* orthorhombic MnY₄S₈ (space group Cmmm, No. 65): ML-r²SCAN+U shifted to the HSE06 gap refractive index along the c axis at 589 nm 2.94
* orthorhombic OsOF₃ (space group P2₁2₁2₁, No. 19): ML-r²SCAN+U shifted to the HSE06 gap refractive index along the c axis at 589 nm 3.00
* orthorhombic UK₂P₂O₉ (space group Pmmn, No. 59): ML-r²SCAN shifted to the HSE06 gap refractive index along the c axis at 589 nm 1.65
* monoclinic Hf₆H₈MnN₁₀O₂ (space group C2, No. 5): ML-r²SCAN+rVV10 shifted to the HSE06 gap refractive index along the c axis at 589 nm 2.37
* tetragonal NbAs₃O₁₀ (space group P4̄m2, No. 115): ML-r²SCAN+rVV10 shifted to the HSE06 gap refractive index along the c axis at 589 nm 1.94
* monoclinic K₂Be₂SiAg₂GeS₈ (space group C2/c, No. 15): ML-r²SCAN+rVV10 shifted to the HSE06 gap refractive index along the c axis at 589 nm 2.29
* orthorhombic PtIn₂Br₂Cl₆ (space group Pnma, No. 62): ML-r²SCAN shifted to the HSE06 gap refractive index along the c axis at 589 nm 1.96
* tetragonal AlLaO₂Te (space group I4mm, No. 107): ML-r²SCAN shifted to the HSE06 gap refractive index along the c axis at 589 nm 2.63
* orthorhombic VOCl (space group Pmmn, No. 59): ML-r²SCAN+U+rVV10 shifted to the HSE06 gap refractive index along the c axis at 589 nm 1.96
* rhombohedral InCa₂O₂Cl (space group R3̄m, No. 166): ML-r²SCAN shifted to the HSE06 gap with spin–orbit coupling refractive index along the c axis at 589 nm 2.24
* orthorhombic Ga₃MnI₄ (space group Cmmm, No. 65): ML-r²SCAN+rVV10 shifted to the HSE06 gap refractive index along the c axis at 589 nm 3.12
* Sr2ScInS5 (space group Cmc21): ML-r²SCAN+rVV10 shifted to the HSE06 gap refractive index along the c axis at 589 nm 2.48